Task: estimate the ML-HSE06 hybrid DFT result for the (001) surface of CaGa2Se4 (space group Cccm) (from the bulk band edges).
Answer: ionization energy 5.09 eV